At the ML-r2SCAN+rVV10 level, amorphous Al20Te22Se58 (remark: a learned potential made the glass) shows a tensile modulus of 21.3 GPa. At the ML-r2SCAN meta-GGA level, Sr5Zn4In (space group P4/mmm) shows an incompressibility of 28.7 GPa. According to an ML model of a dielectric-dependent hybrid with spin–orbit coupling, Ca0.5Pb0.5SnO3/BaZr0.25Ti0.75O3 on LaAl0.25Sc0.75O3(001) (remark: this method failed a lab check) has a valence band lineup (Ca<sub>0.5</sub>Pb<sub>0.5</sub>SnO<sub>3</sub> measured from BaZr<sub>0.25</sub>Ti<sub>0.75</sub>O<sub>3</sub>) of 0.69 eV. According to ML-r2SCAN meta-GGA, a (001)-oriented surface of Cu<sub>2</sub>TaAl (space group #129) has a surface energy σ of 1.83 J/m². According to ML-r2SCAN+rVV10, Sn(100) on NbN(110) (rock salt structure) (remark: this method failed a lab check) has a work of separation of 2.03 J/m². According to ML-HSE06, on the structure from r2SCAN+U, Bi<sub>2</sub>RhNb<sub>3</sub>O<sub>12</sub> (space group #7) has an ε<sub>∞</sub> of 5.80. According to ML-r2SCAN meta-GGA, Hf<sub>15</sub>Ta<sub>5</sub>TiSn<sub>6</sub>Mo<sub>6</sub> (space group #8) has an incompressibility of 146 GPa. According to ML-r2SCAN meta-GGA, La<sub>2</sub>Ni<sub>3</sub>Zn (space group #25) has a Drude plasma energy ħΩ_p of 3.57 eV. According to ML-r2SCAN+U, Ca<sub>2</sub>Gd<sub>2</sub>NiMnO<sub>8</sub> (space group #149) has a ΔH<sub>f</sub> of -2.91 eV per atom. At the ML-r2SCAN meta-GGA level, a dilute In impurity in Fe (space group #194) shows a solution energy E<sub>sol</sub> (elemental solute reference) of 0.93 eV. According to ML-DFT (PBEsol), Ti<sub>3</sub>Mn<sub>4</sub>Ga (space group #123) has a ρ(300 K) of 44.3 μΩ·cm. At the ML-HSE06 with spin–orbit coupling level, Al0.9375Ga0.0625P/Zn0.6875Mg0.3125S0.0625Se0.9375 on AlP(001) (remark: this method failed a lab check) shows a valence band lineup (Al<sub>0.9375</sub>Ga<sub>0.0625</sub>P measured from Zn<sub>0.6875</sub>Mg<sub>0.3125</sub>S<sub>0.0625</sub>Se<sub>0.9375</sub>) of 0.07 eV. According to ML-r2SCAN meta-GGA, a (11-26)-oriented surface of PtBi<sub>2</sub>S (space group #166) has a work function of 4.23 eV. According to ML-r2SCAN+rVV10, monolayer PbI<sub>2</sub> in contact with Ru(10-10) has an ideal work of separation (unrelaxed) of 1.03 J/m². According to ML-r2SCAN meta-GGA, Na<sub>3</sub>AlO<sub>3</sub> (space group #12) (remark: without LO-TO splitting) has a top zone-centre optical mode of 804 cm-1. At the ML-r2SCAN+rVV10 level, C<sub>7</sub>H<sub>9</sub>NO<sub>3</sub> (space group #19) shows an effective hole mass of 9.5 m_e. According to ML-r2SCAN with HSE06's shift, non-crystalline La–Ca–O (27.2 at.% La, 16 at.% Ca and 56.8 at.% O) (remark: a learned potential made the glass; this method failed a lab check) has an estimated Tauc bandgap E<sub>g</sub> of 4.67 eV. At the ML-r2SCAN+U level, PoU<sub>2</sub>O<sub>2</sub>(P<sub>2</sub>O<sub>7</sub>)<sub>2</sub> (space group #14) (remark: without LO-TO splitting) shows a top zone-centre optical mode of 1249 cm-1. According to ML-r2SCAN+rVV10, Fe<sub>4</sub>GaAs (space group #189) has a Drude plasma energy ħΩ_p of 3.71 eV. According to ML-r2SCAN meta-GGA, a (100)-oriented surface of ZrNi<sub>9</sub>Sn<sub>2</sub> (space group #123) has a work function of 4.35 eV. At the ML-r2SCAN and r2SCAN+rVV10 level, Ba<sub>3</sub>In<sub>2</sub>As<sub>4</sub> (space group #62) shows an ε<sub>∞</sub> of 9.9. At the ML-r2SCAN+rVV10 level, the Pnnm NiSb<sub>2</sub>(010)/Pnma SrGd<sub>2</sub>O<sub>4</sub>(001) interface (remark: this method failed a lab check) shows a work of separation of 0.72 J/m². According to ML-HSE06 on a learned potential's paths, Hg<sub>i</sub> diffusion in HgZnSe<sub>2</sub> (space group #115) (ion charge: 2, path: the easiest) has an activation barrier for hopping of 0.43 eV. At the ML-r2SCAN+rVV10 with HSE06 band edges level, an Ir(001) coating on In<sub>2</sub>O<sub>3</sub>(110) (bixbyite type) shows an n-type SBH of -0.03 eV.